Surrogate-model predictions

At the surrogate HSE06 hybrid DFT level, the Y–Mn complex (Y_Hf–Mn_i) in ferroelectric orthorhombic HfO2 shows an association energy (Fermi energy at the conduction band edge, energy released on pairing) of -0.1 eV. According to surrogate HSE06 hybrid DFT, the Mg–Nb complex (Mg_Mo–Nb_Mo) in 2H-MoS2 has an association energy (Mg_Mo′′ + Nb_Mo′ ⇌ (Mg_Mo-Nb_Mo)′′′, energy released on pairing) of -0.93 eV. According to estimated HSE06 hybrid DFT, the C–Cu complex (C_O–Cu_i) in tetragonal SrTiO3 has an association energy (neutral pair from neutral constituents, energy released on pairing) of 1.32 eV. According to ML-estimated HSE06 hybrid DFT, Y on Al's site next to a vacancy of La in rhombohedral LaAlO3 (space group R-3c) has an association energy (Fermi energy at the conduction band edge, energy released on pairing) of 0.35 eV. According to estimated HSE06 hybrid DFT, the Ti–H complex (Ti_C–H_i) in 4H-SiC has an association energy (Fermi energy at mid-gap, energy released on pairing) of 1.19 eV. According to ML-estimated HSE06 hybrid DFT, a pair made of a missing N atom and a vanadium interstitial in wurtzite GaN (space group P6_3mc) has an association energy (v_N• + vanadium_i••• ⇌ (v_N-vanadium_i)••••, energy released on pairing) of -0.84 eV. According to ML-predicted HSE06 hybrid DFT, the Y–O complex (Y_Zr–O_i) in baddeleyite (ZrO2) has an association energy (Y_Zr′ + O_i× ⇌ (Y_Zr-O_i)′, energy released on pairing) of 0.28 eV. According to ML-estimated HSE06 hybrid DFT, the B–S complex (B_Si–S_Ge) in zinc-blende SiGe (an ordered alloy) has an association energy (B_Si′ + S_Ge× ⇌ (B_Si-S_Ge)′, energy released on pairing) of 0.3 eV. According to surrogate HSE06 hybrid DFT, the P–Cu complex (P_Al–Cu_i) in alpha-Al2O3 has an association energy (Fermi energy at the valence band edge, energy released on pairing) of -2.02 eV. According to surrogate HSE06 hybrid DFT, the S–Te complex (S_Ge–Te_Ge) in alpha-Ge has an association energy (Fermi energy at mid-gap, energy released on pairing) of 1.39 eV. At the surrogate HSE06 hybrid DFT level, Ti on B's site next to interstitial Na in BN (space group F-43m) shows an association energy (Fermi energy at the conduction band edge, energy released on pairing) of 1.78 eV. At the estimated HSE06 hybrid DFT level, the vacancy–Li complex (v_Te–Li_i) in zinc-blende CdTe shows an association energy (v_Te•• + Li_i• ⇌ (v_Te-Li_i)•••, energy released on pairing) of -0.59 eV.